# Predictions of a model fitted to DFT for real and hypothetical materials

AgYCaSe3 (space group #63) by ML-r²SCAN+rVV10 → hole mass 0.77 m_e
RbCsGeSe2S (space group #12) by ML-r²SCAN+rVV10 → hole mass 2.34 m_e
CdLu4BaSe3S5 (space group #156) by ML-DFT-r2SCAN → hole mass 0.88 m_e
KTl2CrCl6 (space group P-3m1) by ML-r²SCAN+U+rVV10 → hole mass 3.02 m_e
MoW2S6 (space group #63) by ML-DFT-r2SCAN → hole mass 0.76 m_e
C12H9Br4NO (space group #2) by ML-r²SCAN+rVV10 → hole mass 6.9 m_e
MgBaSiS4 (space group #11) by ML-DFT-r2SCAN → hole mass 1.06 m_e
GdTeCl (space group #59) by ML-r²SCAN+rVV10 → hole mass 0.55 m_e
HgCu2SiS3Se (space group #8) by ML-r²SCAN+rVV10 → hole mass 0.94 m_e
TeOsO5 (space group #17) by ML-r²SCAN+U → hole mass 1.82 m_e
CrSi23O48 (space group #187) by ML-DFT-r2SCAN → hole mass 13.2 m_e
MnBPbBr8 (space group C2/c) by ML-r²SCAN+rVV10 → hole mass 2.58 m_e